Estimates, from a fitted model

# ML-estimated Debye temperature Θ_D [kelvins]; ML-estimated formation enthalpy [eV/atom]; ML-estimated shear modulus [GPa]
YbPRh | 253 -1.28 56
EuSI | 170 -1.90 15.0
Pt<sub>2</sub>NiMg | 291 -0.47 73
Co<sub>0.61</sub>Mo<sub>0.39</sub>S<sub>2</sub> | 316 -0.56 33.2
HfFe<sub>4</sub>Pt<sub>2</sub> | 288 -0.41 64
MnAs<sub>4</sub> | 376 -0.17 65
Cr<sub>2</sub>SbN | 358 -0.29 60
Fe<sub>0.27</sub>Ni<sub>0.73</sub> (#225) | 465 -0.10 84